Compound, Symmetry, Case, Method, Remark, Result
amorphous Tm0.9Si0.1O1.55 on GaSb, -, -, ML-r²SCAN with hybrid band edges, a learned potential made the glass; this method failed a lab check; 4f levels left out, electron barrier 2.38 eV
Hg3Na2RbH9, P21/c, "interstitial hydrogen (H_i) diffusion, ion charge: -1, path: the easiest", ML-HSE06 on a learned potential's paths, -, migration barrier 0.42 eV